Machine-learning estimates for possibly hypothetical materials (not first-principles results).

Calculations on an orthorhombic Ir3Si4(100)/D03 LaMg3(100) stack with ML-r²SCAN+rVV10 (remark: this method failed a lab check) yield a work of interfacial separation of 3.0 J m⁻².
Calculations on a cubic SrHg(110)/cubic C(111) stack, lattice match 3 with ML-r²SCAN+rVV10 (remark: this method failed a lab check) yield a work of interfacial separation of 3.1 J m⁻².